Neural-network predictions for real and hypothetical materials.

ML-DFT (r2SCAN) run on crystalline Mg3Pd on amorphous Al2O3 with 7 O/nm² between them (remark: a learned potential made the glass; this method failed a lab check) finished: effective gate work function φm,eff = 3.56 eV
ML-DFT (r2SCAN) run on BaMgPt2O6 [Pm] finished: me* = 2.22 m_e